Approximate values from a learned model (not first-principles results):

| compound | space group | case | functional | remark | result |
|---|---|---|---|---|---|
| Pd5Pt2Zn4 | C2/m | - | ML-DFT (r2SCAN) | - | bulk resistivity × electron mean free path 14.4 ×10⁻¹⁶ Ω m² |
| Ni<sub>2</sub>VMg<sub>2</sub>Li | I4<sub>1</sub>/amd, No. 141 | - | ML-DFT (r2SCAN) | - | interband part of Im ε(ω) at a photon energy of 3 eV 15.1 |
| La4Zn5In5Pd2 | Amm2 | - | ML-DFT (r2SCAN) | - | interband part of Im ε(ω) at a photon energy of 1.25 eV 34.2 |
| Pt<sub>2</sub>Ni<sub>2</sub>FeGaMg<sub>8</sub> | P-3m1, No. 164 | - | ML-DFT-PBEsol | - | density 6.11 g cm⁻³ |
| In(101) on top of Sc<sub>2</sub>Si<sub>2</sub>O<sub>7</sub>(110) | - | - | ML-r2SCAN+rVV10 | - | separation between the metal and substrate slabs 2.59 Å |
| Ba7Y2ZrPtO13 | P4/mbm | - | ML-DFT (r2SCAN) | - | electronic polarizability volume 47.9 Å³ per formula unit |
| Mg<sub>4</sub>Ca<sub>5</sub>La | Pcca, No. 54 | - | ML-DFT (r2SCAN) | - | C<sub>66</sub> 24.7 GPa |
| Mn<sub>2</sub>SrAs<sub>2</sub> | P-3m1, No. 164 | interstitial boron | ML-r2SCAN+rVV10, against HSE06's band edges | - | deepest defect transition level, from the nearer of the VBM and CBM 0.453 eV |
| SrRb<sub>2</sub>Sb<sub>4</sub>O<sub>12</sub> | R-3, No. 148 | - | ML-r2SCAN+rVV10 shifted to the HSE06 gap | - | Abbe coefficient 41.1 |
| AlNaPH | P3m1, No. 156 | - | ML-r2SCAN shifted to the HSE06 gap | - | 589 nm absorption coefficient due to k-conserving transitions 0.0 per μm |
| Sc<sub>2</sub>C<sub>3</sub>N<sub>6</sub> | C2/m, No. 12 | - | ML-DFT (r2SCAN) | - | highest longitudinal-optic (LO) polar mode frequency 2295 cm^-1 |
| amorphous Sb<sub>0.32</sub>In<sub>0.26</sub>Si<sub>0.23</sub>Ga<sub>0.19</sub> | - | - | ML-r2SCAN+rVV10 | a learned potential made the glass | average number of nearest neighbors per atom 4.5 |